These calculated values have been blurred a little, so none is exact

| Crystal | Space group | Case | Method | Remark | Result |
|---|---|---|---|---|---|
| β-gallium sesquioxide | C2/m | complex of a beryllium dopant on a gallium site and a beryllium dopant on a gallium site (BeGa–BeGa) | approximate HSE06 | - | pairing energy (energy cost of separating the pair) for (Be_Ga-Be_Ga)²⁻ formed from Be_Ga⁻ + Be_Ga⁻ -0.5 eV |
| α-quartz SiO2 | P3221 | F on O's site next to N on O's site | approximate HSE06 | F_O–N_O(0) has rearranged away from the named sites | pairing energy (energy cost of separating the pair) for (F_O-N_O)⁰ formed from F_O⁺ + N_O⁻ 3.52 eV |
| 4H-carborundum | P63mc | complex of interstitial carbon and an oxygen interstitial (C_i–O_i) | approximate HSE06 | - | pairing energy (energy cost of separating the pair) for (C_i-O_i)⁺ formed from C_i⁺ + O_i⁰ 2.73 eV |
| quartz-type germanium(IV) oxide | - | complex of a silicon dopant on a germanium site and a silicon dopant on a germanium site (SiGe–SiGe) | approximate HSE06 | - | pairing energy (energy cost of separating the pair) for EF at midgap 0.23 eV |
| HfSiO4 | I41/amd | Si on Hf's site next to a vacancy of Hf | approximate HSE06 | - | pairing energy (energy cost of separating the pair) for (Si_Hf-V_Hf)²⁻ formed from Si_Hf⁰ + V_Hf²⁻ 2.69 eV |
| diamond cubic Si | Fd-3m | In on Si's site next to interstitial Si | approximate HSE06 | - | pairing energy (energy cost of separating the pair) for EF at the CBM 0.32 eV |
| α-Al2O3 | R-3c | C on Al's site next to Ga on Al's site | approximate HSE06 | - | pairing energy (energy cost of separating the pair) for (C_Al-Ga_Al)²⁺ formed from C_Al²⁺ + Ga_Al⁰ 0.77 eV |
| beta-Si3N4 | P63/m | Al on Si's site next to interstitial H | approximate HSE06 | - | pairing energy (energy cost of separating the pair) for neutral pair from neutral constituents 4.01 eV |